crystal	symmetry	case	method	remark	result
LaGaO3/Ba0.5Ca0.5Hf0.75Ge0.25O3 on LaAlO3(001)	-	-	an ML model of a dielectric-dependent hybrid + spin-orbit coupling	this method failed a lab check	valence band step from Ba0.5Ca0.5Hf0.75Ge0.25O3 to LaGaO3 0.24 eV
tetragonal Zn3P2(100) with a tetragonal Bi2O2Se(103) overlayer, fit 2	-	-	ML-r2SCAN+rVV10	this method failed a lab check	W_sep 0.92 J m⁻²
Eu2Lu4Sn2GeSe3	P-6m2	-	ML-r2SCAN+rVV10	-	formation energy from the elements -1.46 eV per atom
monoclinic Sc2Ge2Te5	C2/m, #12	Va_Ge defect	ML-r2SCAN with HSE06 band edges	further charges may be stable	(+/0) charge transition level above the VBM 0.01 eV
CdTe(001) contacted by Y3Ge5	-	-	ML-r2SCAN	-	areal energy density of the interface -0.27 J m⁻²
ZnTe(110) contacted by V3Rh	-	-	ML-r2SCAN	-	areal energy density of the interface 1.34 J m⁻²
NbMo on an a-Al2O3 substrate	-	-	ML-r2SCAN	a learned potential made the glass; this method failed a lab check	effective work function 3.91 eV
CaAl2O(BO3)2	R-3c	Gd on Ca's site	ML-r2SCAN with HSE06 band edges	further charges may be stable; 4f levels left out	(+/0) charge transition level above the VBM 5.92 eV
monoclinic ZnBi2S4	C2/m, #12	-	ML-r2SCAN	-	hole mass 0.76 m0
LaCu	Pnma	(101) surface	ML-r2SCAN	-	surface formation energy 0.92 J m⁻²
crystalline NbTiN2 on amorphous HfSiO4	-	-	ML-r2SCAN	a learned potential made the glass; this method failed a lab check	effective work function 3.94 eV
GaSb(110) contacted by Hf5Ga3	-	-	ML-r2SCAN with HSE06 band edges	this method failed a lab check	n-type barrier height 0.27 eV
tetragonal WNi3Re8N4	I4/mmm, #139	-	ML-r2SCAN	-	bulk modulus 352 GPa
interface of Al0.125Ga0.875As with Al0.9375Ga0.0625As0.3125Sb0.6875, coherently strained to (001)-oriented GaAs	-	-	ML-HSE06 + spin-orbit coupling	this method failed a lab check	conduction band step from Al0.125Ga0.875As to Al0.9375Ga0.0625As0.3125Sb0.6875 -0.06 eV
monoclinic CdCu2SiTe2S2	C2, #5	(001)-oriented surface, from the bulk band edges	ML-r2SCAN	-	ionisation energy 4.89 eV
cubic Te	Im-3m, #229	As at infinite dilution	ML-r2SCAN	-	heat of solution with respect to the pure elemental solute -0.04 eV